| formula | space group | method | maximum phonon gap [cm^-1] |
|---|---|---|---|
| perovskite dysprosium indate | - | ML-r2SCAN+U | 3 |
| CaIrO4 | Pbcm | ML-DFT (r2SCAN) | 29 |